Task: estimate the ML-r2SCAN+U result for Na12Cu3TeSe2O18 (P-1, triclinic).
Answer: energy of formation -1.5 eV per atom

Task: estimate the ML-DFT-PBEsol result for SmAu4Si2 (Cmmm, orthorhombic).
Answer: energy of formation -0.5 eV per atom

Task: estimate the ML-DFT (r2SCAN) result for SmLu3Al2O9 (P2_1/c, monoclinic).
Answer: energy of formation -3.7 eV per atom

Q: What does ML-DFT (r2SCAN) give for Ba16AlZn16Ga7 (Pmn2_1, orthorhombic)?
A: The energy of formation is -0.3 eV per atom.